Formula; Space group; System; Method; Remark; Result
NiCoFe₂ (122) surface; Pmmm, no. 47; -; ML-GGA-PBEsol; -; surface energy 2.61 J/m^2
amorphous SiO₂/HfO₂ with a dipole layer of Sc oxide (3.6×10¹⁴ cations/cm²); -; -; ML-r2SCAN meta-GGA; "a learned potential made the glass; this method failed a lab check; the HfO2 is largely crystalline"; threshold voltage shift -0.118 V
Ag2ScBr5; I4mm; -; ML-r2SCAN+rVV10; -; effective hole mass 1.20 m₀
Mg2Ta2VO8; C2/c; -; ML-r2SCAN+U; without LO-TO splitting; highest-frequency Γ mode without LO–TO splitting 822 cm⁻¹
GeIrTe (102̄) surface; P2₁, no. 4; -; ML-r2SCAN meta-GGA; -; ionisation energy 5.08 eV
non-crystalline (Al₀.₄₆La₀.₃₇Y₀.₁₃B₀.₀₄)₂O₃; -; -; ML-r2SCAN+rVV10; a learned potential made the glass; gravimetric density 4.78 g/cc
Zn₂Ti₃Ca₂O₁₄ (123̄1) surface; P6̄, no. 174; -; ML-r2SCAN+U; -; ionisation energy 5.80 eV
Al₈SbAs₇; F4̄3m, no. 216; aluminum interstitial migration, ion charge: 3, path: the easiest; ML-r2SCAN on a learned potential's paths; -; migration energy 1.08 eV
Al₄SrS₇; Pmn2₁, no. 31; -; ML-r2SCAN meta-GGA; -; clamped-ion permittivity ε∞ computed with the r2SCAN functional 4.37
ThMnBi₂₁Pb₅Te₂₀Se₄N₄ (001) surface; Cm, no. 8; -; an ML model of the study of adsorption in HSE06+D4 (starting from r2SCAN's structures); -; E_ads(O) from HSE06+D4 1.35 eV
TiSnO4; I41md; interstitial H; ML-HSE06 hybrid DFT; further charges may be stable; donor level (+1/0) above Ev 3.20 eV
non-crystalline silicon-arsenic-antimony-tellurium (11 at.% Si, 40 at.% As, 23 at.% Sb and 26 at.% Te); -; -; ML-r2SCAN+rVV10; a learned potential made the glass; Young modulus 26.0 GPa